Surrogate-model predictions for known or invented materials (not calculations).

ML-DFT (r2SCAN) run on PVO₅ in #62 finished: electronic permittivity by r2SCAN = 4.06
ML-r2SCAN+U and HSE06 run on Ca₂AlCr₃O₈ in #166 finished: electronic permittivity = 3.72
ML-r2SCAN and r2SCAN+rVV10 run on InAl₃Te₆ in #144 finished: electronic permittivity = 7.59
ML-r2SCANh run on BeCdGe2As4 in P-1 finished: electronic permittivity = 12.1